Calculated results with some random noise added

approximate DFT-HSE06 run on w-aluminium nitride, sulfur–calcium complex (S_N–Ca_Al) (remark: at or just beyond a band edge in HSE06) finished: (0/-) acceptor level above the valence band = 5.52 eV